# ML estimates for known or invented materials (not calculations)

| Formula | Symmetry | Theory | Absorption cross section per unit volume of a small sphere in water from 700 to 1350 nm [μm²/μm³] |
|---|---|---|---|
| Nb2Sn2Ir11Pt2 | R3m, no. 160 | ML-r2SCAN | 3.05 |
| NbRhTe4 | P2/m, no. 10 | ML-r2SCAN+rVV10 | 4.86 |
| Ag6Al5 | P1, no. 1 | ML-r2SCAN | 2.30 |
| V3TiCr3N8 | R-3m, no. 166 | ML-r2SCAN | 6.55 |
| UZrSi | P4/nmm, no. 129 | ML-r2SCAN | 4.68 |
| Ca2Ni2Cu | Immm, no. 71 | ML-r2SCAN | 6.50 |
| Ba2Co3Ge | Pmm2 | ML-r2SCAN | 5.29 |
| Zr3Co6Sb8Pd3Ru2 | P4/mmm, no. 123 | ML-r2SCAN | 5.00 |